* La-doped Ag at 600 K: ML-r2SCAN intergranular segregation free energy -0.93 eV
* Tc-doped Pt at 800 K: ML-r2SCAN intergranular segregation free energy 0.02 eV
* Y-doped Al at 450 K: ML-r2SCAN intergranular segregation free energy -0.95 eV
* B-doped Al at 800 K: ML-r2SCAN intergranular segregation free energy -0.77 eV
* Hg-doped Ir at 450 K: ML-r2SCAN intergranular segregation free energy -1.03 eV
* Li in Co at 650 K: ML-r2SCAN intergranular segregation free energy -0.24 eV
* Cd-doped Pt at 600 K: ML-r2SCAN intergranular segregation free energy -0.20 eV
* F-doped Pt at 900 K: ML-r2SCAN intergranular segregation free energy -0.57 eV